Estimates for ideal, clean interfaces

{"formula": "film of SrSn2As2 (0001) (R-3m) on HfO2 (001) (P4_2/nmc)", "xc": "ML-r²SCAN+rVV10", "remark": "this method failed a lab check: work of separation", "work of separation per unit area [J/m²]": 0.41}
{"formula": "film of W (110) (Im-3m) on NaLuS2 (10-14) (R-3m)", "xc": "ML-r²SCAN+rVV10", "remark": "this method failed a lab check: work of separation", "work of separation per unit area [J/m²]": 1.29}
{"formula": "film of Sr (0001) (P6_3/mmc) on NaN3 (11-20) (R-3m)", "xc": "ML-r²SCAN+rVV10", "remark": "this method failed a lab check: work of separation", "work of separation per unit area [J/m²]": 0.51}
{"formula": "film of NiSi2 (110) (Fm-3m) on PdCoO2 (01-12) (R-3m)", "xc": "ML-r²SCAN+rVV10", "work of separation per unit area [J/m²]": 2.07}
{"formula": "Pm-3m BaMoO3(110) on Fm-3m Ir(100)", "xc": "ML-r²SCAN+rVV10", "work of separation per unit area [J/m²]": 2.33}
{"formula": "Im-3m V(110) on Cmcm TaB(001)", "xc": "ML-r²SCAN+rVV10", "work of separation per unit area [J/m²]": 5.24}
{"formula": "film of Pd5B2 (201) (C2/c) on C (0001) (P6_3/mmc)", "xc": "ML-r²SCAN+rVV10", "work of separation per unit area [J/m²]": 0.65}
{"formula": "film of TaAs2 (20-1) (C2/m) on Pt (110) (Fm-3m)", "xc": "ML-r²SCAN+rVV10", "work of separation per unit area [J/m²]": 3.25}
{"formula": "film of NbTe4 (110) (P4/mcc) on TbPO4 (100) (I4_1/amd)", "xc": "ML-r²SCAN+rVV10", "remark": "this method failed a lab check: work of separation", "work of separation per unit area [J/m²]": 0.3}
{"formula": "film of FeAl6 (100) (Cmcm) on HfSiS (001) (P4/nmm)", "xc": "ML-r²SCAN+rVV10", "work of separation per unit area [J/m²]": 0.79}
{"formula": "film of Zr5Ge3 (10-10) (P6_3/mcm) on Ca (110) (Fm-3m)", "xc": "ML-r²SCAN+rVV10", "work of separation per unit area [J/m²]": 1.76}
{"formula": "I4/mmm Ca4P2O(110) on Pc Ag2ZnSiS4(010)", "xc": "ML-r²SCAN+rVV10", "work of separation per unit area [J/m²]": 0.82}
{"formula": "film of CoPt (100) (P4/mmm) on Sb (01-15) (R-3m)", "xc": "ML-r²SCAN+rVV10", "work of separation per unit area [J/m²]": 2.55}
{"formula": "film of ScB12 (100) (Fm-3m) on TiTc (111) (Pm-3m)", "xc": "ML-r²SCAN+rVV10", "work of separation per unit area [J/m²]": 4.43}
{"formula": "film of TiSe2 (0001) (P-3m1) on Sr2NBr (0001) (R-3m)", "xc": "ML-r²SCAN+rVV10", "remark": "this method failed a lab check: work of separation", "work of separation per unit area [J/m²]": 0.14}
{"formula": "film of CoGa (111) (Pm-3m) on KLuS2 (0001) (R-3m)", "xc": "ML-r²SCAN+rVV10", "remark": "this method failed a lab check: work of separation", "work of separation per unit area [J/m²]": 0.48}
{"formula": "film of In (001) (I4/mmm) on PaN (100) (Fm-3m)", "xc": "ML-r²SCAN+rVV10", "work of separation per unit area [J/m²]": 1.51}
{"formula": "film of Mo5Si3 (101) (I4/mcm) on MgTiO3 (01-12) (R-3)", "xc": "ML-r²SCAN+rVV10", "remark": "this method failed a lab check: work of separation", "work of separation per unit area [J/m²]": 2.15}
{"formula": "P63/mmc Er(0001) on I4/mmm MoSi2(001)", "xc": "ML-r²SCAN+rVV10", "work of separation per unit area [J/m²]": 3.82}
{"formula": "P6/mmm YCu5(10-10) on Fm-3m Co2FeAl(111)", "xc": "ML-r²SCAN+rVV10", "work of separation per unit area [J/m²]": 3.49}
{"formula": "film of GaSe (0001) (P-6m2) on Ca3VN3 (001) (Cmcm)", "xc": "ML-r²SCAN+rVV10", "work of separation per unit area [J/m²]": 0.63}
{"formula": "film of Os (10-10) (P6_3/mmc) on NbAs (001) (I4_1md)", "xc": "ML-r²SCAN+rVV10", "work of separation per unit area [J/m²]": 5.41}
{"formula": "film of SrHfO3 (010) (Pnma) on LaSF (001) (P4/nmm)", "xc": "ML-r²SCAN+rVV10", "work of separation per unit area [J/m²]": 1.21}
{"formula": "Pm-3m NbRh3(100) on I4/mmm Y2BiO2(101)", "xc": "ML-r²SCAN+rVV10", "work of separation per unit area [J/m²]": 2.21}